Surrogate-model predictions

- ferroelectric orthorhombic HfO2, K-W pair (K_Hf–W_Hf): surrogate HSE pairing energy (K_Hf′′′ + W_Hf′′′ -> (K_Hf–W_Hf)′′′′′′, positive means attraction) -0.97 eV
- wurtzite ZnO (P63mc), Ba-Zn pair (Ba_Zn–Zn_i): ML-predicted HSE pairing energy (Fermi energy at mid-gap, positive means attraction) 0.39 eV
- hexagonal La2O3, Si-Si pair (Si_La–Si_La): surrogate HSE pairing energy (Fermi energy at the conduction band edge, positive means attraction) 0.65 eV
- beta-Si3N4, Ag-P pair (Ag_Si–P_Si): ML-estimated HSE pairing energy (Ag_Si′′ + P_Si^• -> (Ag_Si–P_Si)′, positive means attraction) 1.6 eV